Zr<sub>6</sub>FeAl<sub>2</sub> on a Ge (110) substrate by ML-r2SCAN meta-GGA -> interface energy per unit area -0.49 J m-2
distrontium germanide (space group Pnma), Ge–Sr exchange defect, charge: 0 by ML-r2SCAN meta-GGA -> site-exchange energy for two neighboring atoms 4.68 eV
CuNi<sub>3</sub>Te<sub>4</sub> (space group P-4m2) by ML-r2SCAN meta-GGA -> plasma frequency ω<sub>p</sub> 3.74 eV
BaSrCuO3 (space group C2/m) by ML-r2SCAN meta-GGA (remark: without LO-TO splitting) -> highest optical phonon frequency at Γ 516 cm^-1
tetragonal CuAl<sub>2</sub> (110)/Ca<sub>2</sub>SbI (10-14) [R-3m], lattice match 2 by ML-r²SCAN+rVV10 (remark: this method failed a lab check) -> work of separation 0.84 J m-2
crystalline MoSi gate electrode on amorphous Al<sub>2</sub>O<sub>3</sub> by ML-r2SCAN meta-GGA (remark: a learned potential made the glass; this method failed a lab check) -> effective work function (EWF) 4.31 eV
Li2CoH4 (space group Pnma) by ML-r²SCAN+U (remark: without LO-TO splitting) -> highest optical phonon frequency at Γ 1802 cm^-1
LiCa<sub>2</sub>Cl<sub>5</sub> (space group P-1) by ML-r²SCAN+rVV10 -> average electron effective mass 1.07 m0
Ga<sub>2</sub>ZrF<sub>6</sub> (space group P2<sub>1</sub>/c) by ML-r²SCAN+rVV10 -> formation energy from the elements -3.01 eV atom⁻¹
In<sub>x</sub>Ga<sub>1−x</sub>Sb (x = 0.75)/In<sub>0.6875</sub>Ga<sub>0.3125</sub>P<sub>0.3125</sub>Sb<sub>0.6875</sub> heterostructure (substrate: InAs(110)) by ML-HSE06 with spin–orbit coupling (remark: this method failed a lab check) -> valence band offset E<sub>v</sub>(In<sub>0.75</sub>Ga<sub>0.25</sub>Sb) − E<sub>v</sub>(In<sub>0.6875</sub>Ga<sub>0.3125</sub>P<sub>0.3125</sub>Sb<sub>0.6875</sub>) 0.39 eV
cubic SrO (100)/γ-Sr<sub>2</sub>GeSe<sub>4</sub> (010) by ML-r²SCAN+rVV10 (remark: this method failed a lab check) -> work of separation 0.56 J m-2
TiN on a Si (100) substrate, with P segregation by ML-r2SCAN meta-GGA -> interface energy per unit area 1.71 J m-2